Predictions of a model fitted to DFT.

compound & symmetry & method & absolute value of the hydrostatic piezoelectric modulus d$_h$ [pC/N] \\
\hline
Ca$_2$LaSbO$_6$ & Pc & ML-r²SCAN and HSE06 & 0.99 \\
BiGaO$_3$ (bismuth gallium oxide) & Pna2$_1$ & ML-DFT-r2SCAN & 25.13 \\